Estimated by a model fitted to DFT

1. ZnSe (zinc monoselenide), chromium interstitial migration, q=+1: estimated HSE migration barrier 0.46 eV
2. θ-aluminum(III) oxide, nitrogen interstitial migration, q=+1: ML-predicted r²SCAN migration barrier 1.57 eV